Source of all values: a machine-learned model estimating the named method's output, not calculations or measurements. Some random noise has been added.

Checked the surrogate HSE06 attachment energy (one extra neutral interstitial joining a neutral cluster, positive if bound) for the defect in silicon made by adding the W_i defect to the BiV complex and got 3.1 eV.
The table lists the surrogate HSE06 pair binding energy (neutral charge states, negative if unbound) for Mg at a site normally held by Si as a nearest neighbour of an interstitial H atom in Si (Fd-3m) as 2.04 eV.
Checked the surrogate HSE06 stepwise interstitial binding energy for the Li_i defect added to a vacancy whose nearest neighbours include three Bi in germanium (remark: all defects neutral) and got 1.2 eV.
This section concerns the nearest-neighbour pair of Cr on a host lattice site and N on the Ge sublattice in Ge, whose neutral-pair binding energy (positive when the pair is more stable than its separate neutral parts) in surrogate HSE06 is 1.77 eV.
Within surrogate HSE06, the binding energy (drop in energy from two distant neutral defects to one neutral pair) for the Cu-on-Ge substitution next to W substituting for Si in SiGe comes to 1.1 eV.
Entry for the vacancy-dopant cluster SnV in Ge after capturing the Au_i defect: surrogate HSE06 neutral-interstitial binding energy = 4.2 eV.
Within surrogate HSE06, the interstitial detachment energy (cost of moving the added interstitial far from the cluster, all species neutral) for the complex formed when a single W interstitial joins the dopant-decorated vacancy BeV in Si comes to 3.51 eV.
For reference, the surrogate HSE06 binding energy (separated minus paired, all defects neutral) for one Zr atom in place of a host Ge atom immediately neighbouring an extra Na atom between lattice sites in SiGe, ordered as zinc blende (the real alloy is random) is 0.93 eV.
Q: What is the surrogate HSE06 association energy (energy released on pairing, with all species neutral) for silicon containing one Cd atom in place of a host Si atom and Mg occupying one Si site as nearest neighbours? A: 1.0 eV.
[surrogate HSE06] The pair stabilization energy (energy saved by combining two neutral defects into a neutral complex) for SiGe with the Pd_Ge substitutional defect sitting right next to Br at a site normally held by Ge is 1.82 eV.
The pairwise binding energy for the nearest-neighbour configuration of one Mn atom in an interstitial position and Ag occupying one Ge site in germanium (remark: all defects neutral), according to surrogate HSE06, is 1.8 eV.
Question: For a monovacancy with four P substituted in its first shell in Ge (Fd-3m) with an extra H atom between lattice sites attached (remark: all defects neutral), what is the interstitial-to-cluster binding energy in surrogate HSE06? Answer: about 1.9 eV.
Surrogate HSE06 predicts the neutral binding energy (referenced to the two isolated neutral defects, positive if pairing is favoured) for Co on the Ge sublattice and the vanadium-on-Ge substitution side by side in SiGe (F-43m) to be 1.2 eV.
In surrogate HSE06, the neutral-interstitial binding energy associated with the BV cluster in silicon after capturing Ni at an interstitial site is 3.5 eV.
